These calculated values have been blurred a little, so none is exact

We ran approximate r2SCAN on As on interstitial sites carrying total charge +1 in WSe2 (bulk 2H, unpaired electrons: 2) (remark: r2SCAN's barrier changed by -0.17 eV from the smaller supercell to the larger, so it may not be converged in the cell's size) and found that its migration energy (within the (0 0 1) plane) is 0.89 eV. We ran approximate r2SCAN on Si migration by the interstitial mechanism in BAs (F-43m) (zinc-blende, charge +2) (remark: In r2SCAN a form with the displaced host atom further from the guest, or the host further rearranged, lies up to 0.8 eV below the lowest compact form) and found that its migration barrier (in all three dimensions) is 1.99 eV. We ran approximate r2SCAN on Ru_int, q = +1 in zircon, ZrSiO4 (unpaired electrons: 1) (remark: If the spin changes on the way, to 3 unpaired electrons, the barrier in r2SCAN could be as low as 1.00 eV; If the spin changes on the way, to 3 unpaired electrons, the barrier in HSE06 could be as low as 1.02 eV) and found that its migration barrier (at least along [0 0 1]) is 0.93 eV. When C(i) in the 0 charge state in zinc-blende InP (unpaired electrons: 2) is calculated with approximate r2SCAN (remark: If the spin changes on the way, to 0 unpaired electrons, the barrier in r2SCAN could be as low as 1.05 eV; If the spin changes on the way, to 0 unpaired electrons, the barrier in HSE06 could be as low as 1.12 eV), the energy barrier for diffusion (excluding formation) (in all three dimensions) is 1.56 eV. We ran approximate HSE06 on Be migration by the interstitial mechanism in ZnTe (F-43m) (zinc-blende, charge +2) and found that its migration barrier (in all three dimensions) is 0.43 eV. When the interstitial He atom carrying total charge 0 in Al2O3 (C2/m) (θ-phase) is calculated with approximate HSE06, the hopping barrier for long-range diffusion (along [0 1 0]) is 1.11 eV. When Ge on Ir moving with a neighbouring V_Ir in fcc Ir is calculated with approximate r2SCAN, the hopping barrier for long-range diffusion (in all three dimensions) is 1.96 eV. We ran approximate HSE06 on mobile interstitial Zn with charge 0 in YOF (R-3m) (rhombohedral) and found that its rate-limiting migration barrier (within the (0 0 1) plane) is 0.91 eV. When Co migration by the vacancy mechanism in ZrN (Fm-3m) (rock-salt, on Zr's site, paired with a vacancy of Zr) is calculated with approximate r2SCAN (remark: The lowest form has the vacancy as far from the guest as the definition allows, so they may repel, and be kept together only by the definition), the energy barrier for diffusion (excluding formation) (in all three dimensions) is 3.34 eV. When Ar in interstitial configuration, q = 0 in wurtzite AlN is calculated with approximate r2SCAN (remark: r2SCAN's barrier changed by +0.46 eV from the smaller supercell to the larger, so it may not be converged in the cell's size), the rate-limiting migration barrier (within the (0 0 1) plane) is 1.67 eV. When Co on Ta moving with a neighbouring V_Ta in Ta (bcc) is calculated with approximate r2SCAN, the kinetic barrier to long-range diffusion (in all three dimensions) is 1.64 eV. We ran approximate r2SCAN on Na_i [+1] in monoclinic HfO2 and found that its rate-limiting migration barrier (within the (-1 0 2) plane) is 2.35 eV.